These calculated values have been blurred a little, so none is exact

crystal, system, functional, remark, result
baddeleyite-type HfO2, N–Y complex (N_O–Y_Hf), approximate HSE, the host may rearrange around N_O–Y_Hf(+1), (+/2-) CTL below the CBM 3.93 eV
4H-SiC, P–Sc complex (P_Si–Sc_Si), approximate HSE, -, "pairing energy (E_F at midgap, isolated defects minus complex) 0.53 eV"